Estimates, from a fitted model

# ML-estimated band-gap energy [electron volts]; ML-estimated ε_∞; ML-estimated polycrystalline bulk modulus [GPa]
rubidium potassium iron iodide Rb₀.₁₄K₀.₈₆FeI₃: 2.39, 3.9, 13
Bi₂Se₁.₉₉Te₁.₀₁: 0.24, 26, 42
barium holmium selenide BaHo₂Se₄: 2.20, 6.1, 56
Sr2TaAg3O6: 2.94, 4.4, 90
Fe1.96Ni0.04O3: 2.15, 6.6, 210
BP₀.₉₉As₀.₀₁: 2.13, 9, 170
ZrMg2TeO6: 4.26, 3.7, 100
LiLaSiO₄: 7.20, 3.3, 110
Na₄Si₅O₁₂ (C2/c): 6.72, 2.3, 55
HgLaBS₄: 2.84, 6.3, 48
FeAsO: 0.46, 15, 150
zinc cobalt copper oxide ZnCo₄CuO₈: 1.21, 6.5, 200
Cu₀.₈₅Na₀.₁₅GeH₂O₄ (R-3): 3.59, 2.9, 60
BaTm₂Se₃.₇₆S₀.₂₄: 2.24, 6.0, 57
cadmium mercury selenide Cd₀.₃₆Hg₀.₆₄Se: 0.59, 9, 53
strontium lanthanum zirconium oxide SrLa₂Zr₃O₁₀: 5.08, 4.3, 150
MgIn0.8Ho0.2AlSe4: 2.70, 5.3, 37
Mn3PO5I: 4.17, 3.6, 75
TmP₂BiO₈: 4.38, 3.6, 90
cesium titanium thallium sulfide Cs₂TiTl₂S₄: 2.36, 5.0, 20
Zn₀.₇S₀.₉Ga₀.₁P₀.₃: 2.43, 6.2, 55
thallium selenide Tl₂Se₃: 1.08, 11, 22
MgBiSe2F: 0.93, 12, 53
Ga₃Ag₃C₂S₁₀: 3.04, 5.1, 29